# Estimates from a network trained on simulations for materials that may not exist (not simulated directly)

We ran ML-DFT (r2SCAN) on a-La2O3-Al2O3-SiO2 (28.2 mol% Al2O3 and 18.2 mol% SiO2, balance La2O3) (remark: a learned potential made the glass) and found that its estimated E_gap (incl. tail states) is 4.14 eV.
We ran ML-hybrid DFT (HSE06) on a-Al2O3-MgO-SiO2 (32.5 mol% Al2O3 and 17.2 mol% SiO2, balance MgO) (remark: a learned potential made the glass) and found that its estimated E_gap (incl. tail states) is 4.99 eV.
When a-SiO2-Al2O3-Ta2O5 (29.3 mol% Al2O3 and 6.8 mol% Ta2O5, balance SiO2) is calculated with ML-hybrid DFT (HSE06) (remark: a learned potential made the glass), the estimated E_gap (incl. tail states) is 5.28 eV.
When a-S53Si47 is calculated with ML-hybrid DFT (HSE06) (remark: a learned potential made the glass), the estimated bandgap without tail states is 2.93 eV.
We ran ML-r²SCAN+D3 on a-As44S33Sb23 (remark: a learned potential made the glass) and found that its estimated bandgap without tail states is 1.42 eV.
When a-Te67Ge21Se12 is calculated with ML-r²SCAN+D3 (remark: a learned potential made the glass), the estimated bandgap without tail states is 1.01 eV.
When amorphous Al70Si30 oxynitride with 20% N is calculated with ML-hybrid DFT (HSE06) (remark: a learned potential made the glass), the estimated E_gap (incl. tail states) is 4.42 eV.
When a-SiO2-Sc2O3-MgO-Al2O3 (27.1 mol% MgO, 18.1 mol% Sc2O3 and 11 mol% Al2O3, balance SiO2) is calculated with ML-DFT (r2SCAN) (remark: a learned potential made the glass), the estimated E_gap (incl. tail states) is 4.27 eV.
When amorphous Te78Al22 oxide is calculated with ML-DFT (r2SCAN) (remark: a learned potential made the glass), the estimated E_gap (incl. tail states) is 2.44 eV.
We ran ML-hybrid DFT (HSE06) on a-S62Si27Ge11 (remark: a learned potential made the glass) and found that its estimated bandgap without tail states is 3.24 eV.
We ran ML-hybrid DFT (HSE06) on amorphous Sb61La33Ti6 oxide (remark: a learned potential made the glass) and found that its estimated E_gap (incl. tail states) is 4.10 eV.
We ran ML-r²SCAN+D3 on amorphous Si21Ge6Se73 (remark: a learned potential made the glass) and found that its estimated bandgap without tail states is 2.03 eV.